Surrogate-model predictions

We ran surrogate r2SCAN+rVV10 on the HoTe (100)/NdHg (110) interface and found that its work of separation is 1.33 J/m².

When the Mo3Ga (110)/W5Si3 (110) interface is calculated with surrogate r2SCAN+rVV10, the work of separation is 5.35 J/m².

When the Pa (110)/ScSb (100) interface is calculated with surrogate r2SCAN+rVV10, the work of separation is 2 J/m².

We ran surrogate r2SCAN+rVV10 on the TaNi2 (001)/Ca4Al6O13 (100) interface (remark: this method failed a lab check: work of separation) and found that its work of separation is 1.68 J/m².

We ran surrogate r2SCAN+rVV10 on the Co2FeAl (110)/PrHg (100) interface and found that its work of separation is 3.16 J/m².

We ran surrogate r2SCAN+rVV10 on the TiTc (110)/HfSiO4 (100) interface (remark: this method failed a lab check: work of separation) and found that its work of separation is 1.4 J/m².

We ran surrogate r2SCAN+rVV10 on the Ru (0001)/Cu3Au (100) interface and found that its work of separation is 4.07 J/m².

When the Cu (110)/CoSn2 (101) interface is calculated with surrogate r2SCAN+rVV10, the work of separation is 2.28 J/m².

We ran surrogate r2SCAN+rVV10 on R-3m B13C2(01-12) on P63/mmc NiAs(10-11) and found that its work of separation is 2.9 J/m².

We ran surrogate r2SCAN+rVV10 on the TiC (100)/FePt (100) interface and found that its work of separation is 2.84 J/m².

When the Pa (110)/TbN (100) interface is calculated with surrogate r2SCAN+rVV10 (remark: this method failed a lab check: work of separation), the work of separation is 3.02 J/m².

We ran surrogate r2SCAN+rVV10 on the Ag (111)/Ir (110) interface and found that its work of separation is 3.18 J/m².

We ran surrogate r2SCAN+rVV10 on Pnma SrZnO2(101) on Fm-3m BaS(100) and found that its work of separation is 0.74 J/m².

We ran surrogate r2SCAN+rVV10 on I4/mcm Co2B(110) on Fm-3m LuN(100) (remark: this method failed a lab check: work of separation) and found that its work of separation is 2.8 J/m².

We ran surrogate r2SCAN+rVV10 on the Li (110)/Bi2Te2Se (0001) interface (remark: this method failed a lab check: work of separation) and found that its work of separation is 1.45 J/m².

We ran surrogate r2SCAN+rVV10 on Fm-3m LaSe(100) on Fd-3m ScNi2(100) and found that its work of separation is 1.82 J/m².

We ran surrogate r2SCAN+rVV10 on the NaBr (100)/cubic CdSe (110) interface and found that its work of separation is 0.33 J/m².

We ran surrogate r2SCAN+rVV10 on the HfIr3 (111)/4H SiC (11-20) interface (remark: this method failed a lab check: work of separation) and found that its work of separation is 4.3 J/m².

When the ErMg (100)/V2AlC (0001) interface is calculated with surrogate r2SCAN+rVV10, the work of separation is 3.16 J/m².

When the AlB2-type YSi2 (10-10)/CaF2 (111) interface is calculated with surrogate r2SCAN+rVV10 (remark: this method failed a lab check: work of separation), the work of separation is 0.34 J/m².

When the LiPb (11-20)/AuSn (0001) interface is calculated with surrogate r2SCAN+rVV10, the work of separation is 1.65 J/m².

When the Mo3B2 (201)/FePd (001) interface is calculated with surrogate r2SCAN+rVV10, the work of separation is 5.28 J/m².

We ran surrogate r2SCAN+rVV10 on the Ti2AlC (0001)/hexagonal MoS2 (0001) interface (remark: this method failed a lab check: work of separation) and found that its work of separation is 3.19 J/m².

We ran surrogate r2SCAN+rVV10 on the Nb (100)/ZrW2 (110) interface and found that its work of separation is 5.17 J/m².

We ran surrogate r2SCAN+rVV10 on R-3m CuRhO2(01-12) on Pm-3m KZnF3(110) and found that its work of separation is 1.19 J/m².

We ran surrogate r2SCAN+rVV10 on the Ta3B2 (111)/Al (100) interface and found that its work of separation is 3.73 J/m².

When the CrN (100)/BaZnO2 (01-12) interface is calculated with surrogate r2SCAN+rVV10, the work of separation is 1.38 J/m².

When Fd-3m LiGa(110) on I41/amd HfSiO4(100) is calculated with surrogate r2SCAN+rVV10 (remark: this method failed a lab check: work of separation), the work of separation is 1.12 J/m².

When the TaSi2 (10-10)/BaPd (010) interface is calculated with surrogate r2SCAN+rVV10, the work of separation is 1.85 J/m².

We ran surrogate r2SCAN+rVV10 on the Au (100)/cubic ZnS (100) interface (remark: this method failed a lab check: work of separation) and found that its work of separation is 1.03 J/m².

We ran surrogate r2SCAN+rVV10 on the Ti2N (110)/PdCoO2 (01-12) interface and found that its work of separation is 4.22 J/m².

When the ThSe (100)/PtGe2 (110) interface is calculated with surrogate r2SCAN+rVV10, the work of separation is 1.88 J/m².